Machine-learning estimates, not calculations

| compound | symmetry | system | method | fixed-charge binding energy for P_Hf(-3) + Si_Hf(-1) → P_Hf–Si_Hf(-4) [eV] |
|---|---|---|---|---|
| monoclinic HfO2 | P21/c | nearest-neighbor pair of substitutional Si on the Hf sublattice and P in place of one Hf atom | ML-HSE06 | 0.28 |